V3Sn2 features an ML-estimated elastic stiffness constant C44 of 41.4 GPa.